Surrogate-model predictions

P42/nmc ZrO2(101) on Immm Rb2PtS2(011) by ML-r2SCAN+rVV10 -> work of separation (WoS) 0.6 J m⁻²
film of LaZn (100) [Pm-3m] on Y3TaO7 (010) [C222_1] by ML-r2SCAN+rVV10 (remark: this method failed a lab check: work of separation) -> work of separation (WoS) 1.4 J m⁻²
film of Zr5Ge3 (10-10) [P6_3/mcm] on YB2 (11-20) [P6/mmm] by ML-r2SCAN+rVV10 -> work of separation (WoS) 3.3 J m⁻²
film of MoO2 (10-1) [P2_1/c] on Pd4S (110) [P-42_1c] by ML-r2SCAN+rVV10 -> work of separation (WoS) 1.6 J m⁻²